At the ML-r2SCAN level, LiTcO4 (I41/a) shows an optical dielectric constant of 3.42. At the ML-r²SCAN+U and HSE06 level, PdCaF6 (R-3) shows an optical dielectric constant of 2.44. According to ML-r2SCAN, AgGeSbSe3 (P31) has a high-frequency dielectric constant ε$_∞$ (r2SCAN) of 14.0. At the ML-r2SCAN level, rhombohedral RhSc$_3$O$_6$ (#146) shows an optical dielectric constant of 5.38.